# Machine-learning estimates for real and hypothetical materials

According to ML-r²SCAN+U shifted to the HSE06 gap, NiMg6CaO8 [P4/mmm] has a refractive index at 589 nm of 1.80. At the ML-r²SCAN shifted to the HSE06 gap level, ordered Na0.75K0.25NO3 [R32] shows an efficiency of an ideal solar cell 0.5 μm thick by direct absorption of 0.0 %. According to ML-r²SCAN+rVV10 shifted to the HSE06 gap, AuPS2 [R-3m] has an onset of direct absorption at 10 per μm of 2.47 eV. According to ML-r²SCAN, AlNiLa2 [P4/mmm] has a spin polarisation of current of 0 %. At the ML-r²SCAN level, Zr11HfYSi5 [Immm] shows a states at the Fermi level of 0.81 per eV per atom. According to ML-r²SCAN, SnZr2Sc [P4/mmm] has a lowest plasma frequency of 3.00 eV. At the ML-r²SCAN level, ordered Hf0.5Ti1.5SnC [P3m1] shows a reflectance (550 nm) of 48.0 %. At the ML-r²SCAN+rVV10 shifted to the HSE06 gap level, InLiCl4 [C2/m] shows a direct absorption at 589 nm of 0.0 per μm.